Surrogate-model predictions

{"formula": "bixbyite scandia", "case": "C_i migration, doubly positive", "xc": "ML-predicted HSE06", "migration barrier [eV]": 1.88}
{"formula": "beta-silicon nitride", "sg": "P6_3/m", "case": "substitutional Ga on the Si site paired with substitutional C on the Si site", "xc": "ML-predicted HSE06", "binding energy (positive if they attract) (C_Si(-2) + Ga_Si(-1) → C_Si–Ga_Si(-3)) [eV]": -0.63}
{"formula": "4H-silicon carbide", "case": "Ti_i migration, net charge +4", "xc": "ML-predicted HSE06", "migration barrier [eV]": 2.49}
{"formula": "rutile titania", "case": "Ni interstitial paired with substitutional Al on the Ti site", "xc": "ML-estimated HSE06", "binding energy (positive if they attract) (Al_Ti(0) + Ni_i(+2) → Al_Ti–Ni_i(+2)) [eV]": 0.35}
{"formula": "tetragonal STO", "case": "substitutional Re on the Sr site paired with substitutional Li on the Sr site", "xc": "ML-HSE06", "remark": "shallow levels aren't counted", "transition level above valence band (0/-1) [eV]": 3.09}
{"formula": "diamond-cubic germanium", "sg": "Fd-3m", "case": "Cl interstitial paired with P at a substitutional site", "xc": "estimated HSE06", "remark": "shallow levels aren't counted", "transition level above valence band (+2/+1) [eV]": 0.27}
{"formula": "θ-aluminum oxide", "case": "Fe_i migration, doubly positive", "xc": "surrogate r2SCAN", "migration barrier [eV]": 0.69}
{"formula": "bcc tungsten", "case": "W-vacancy-assisted migration of W-site B", "xc": "ML-r2SCAN", "migration barrier [eV]": 1.82}
{"formula": "zinc-blende aluminum arsenide", "sg": "F-43m", "case": "O interstitial paired with a vacancy on the As sublattice", "xc": "ML-estimated HSE06", "binding energy (positive if they attract) (Fermi level at the conduction band's bottom) [eV]": 1.37}
{"formula": "HfO2", "sg": "Pca21", "case": "In on Hf's site next to a vacancy of O", "xc": "ML-estimated HSE06", "binding energy (positive if they attract) (In_Hf(-1) + v_O(+2) → In_Hf–v_O(+1)) [eV]": 0.93}
{"formula": "hexagonal boron nitride", "case": "substitutional Hf on the B site paired with substitutional Fe on the B site", "xc": "surrogate HSE06", "binding energy (positive if they attract) (Fermi level at the valence band's top) [eV]": -0.1}
{"formula": "IGZO", "sg": "P2/m", "case": "substitutional K on the Ga site paired with substitutional Al on the In site, modeled as an ordered alloy", "xc": "estimated HSE06", "binding energy (positive if they attract) (Al_In(0) + K_Ga(+1) → Al_In–K_Ga(+1)) [eV]": 0.8}
{"formula": "α-gallium(III) nitride", "case": "substitutional Zn on the Ga site paired with substitutional Mn on the Ga site", "xc": "ML-HSE06", "remark": "shallow levels aren't counted", "transition level above valence band (-1/-2) [eV]": 2.28}
{"formula": "cubic boron arsenide", "sg": "F-43m", "case": "H interstitial paired with substitutional Ta on the B site", "xc": "ML-predicted HSE06", "remark": "shallow levels aren't counted", "transition level above valence band (+1/0) [eV]": 1.23}
{"formula": "carbon", "sg": "Fd-3m", "case": "vanadium interstitial paired with Mg at a substitutional site", "xc": "estimated HSE06", "remark": "shallow levels aren't counted", "transition level below conduction band (0/-1) [eV]": 1.64}
{"formula": "wurtzite beryllia", "sg": "P6_3mc", "case": "substitutional W on the Be site paired with substitutional Ca on the Be site", "xc": "ML-estimated HSE06", "remark": "shallow levels aren't counted", "transition level above valence band (0/-1) [eV]": 7.69}
{"formula": "HZO", "sg": "Pc", "case": "substitutional Si on the O site paired with substitutional La on the Hf site, modeled as an ordered alloy", "xc": "estimated HSE06", "binding energy (positive if they attract) (Fermi level at the conduction band's bottom) [eV]": -0.35}
{"formula": "2H-tungsten disulphide", "case": "Li interstitial paired with substitutional C on the S site", "xc": "ML-predicted HSE06", "binding energy (positive if they attract) (between neutral defects) [eV]": 1.88}
{"formula": "2H-molybdenum disulphide", "sg": "P6_3/mmc", "case": "substitutional Nb on the Mo site paired with substitutional Ca on the Mo site", "xc": "ML-predicted HSE06", "binding energy (positive if they attract) (Ca_Mo(-2) + Nb_Mo(-1) → Ca_Mo–Nb_Mo(-3)) [eV]": -0.96}
{"formula": "CaF2", "sg": "Fm-3m", "case": "In on Ca's site next to a vacancy of Ca", "xc": "ML-estimated HSE06", "remark": "shallow levels aren't counted", "transition level above valence band (-1/-3) [eV]": 8.47}
{"formula": "Si", "sg": "Fd-3m", "case": "B migration by the interstitial mechanism, diamond-cubic, charge +3", "xc": "surrogate r2SCAN", "migration barrier [eV]": 0.6}
{"formula": "3C-gallium(III) phosphide", "case": "O interstitial paired with substitutional Cd on the Ga site", "xc": "estimated HSE06", "binding energy (positive if they attract) (Cd_Ga(-1) + O_i(0) → Cd_Ga–O_i(-1)) [eV]": -0.04}
{"formula": "zinc-blende ZnSe", "case": "substitutional W on the Zn site paired with substitutional F on the Se site", "xc": "estimated HSE06", "binding energy (positive if they attract) (F_Se(+1) + W_Zn(-1) → F_Se–W_Zn(0)) [eV]": 1.08}
{"formula": "α-quartz SiO2", "sg": "P3221", "case": "interstitial Cu next to interstitial Fe", "xc": "ML-predicted HSE06", "remark": "shallow levels aren't counted", "transition level above valence band (0/-1) [eV]": 5.74}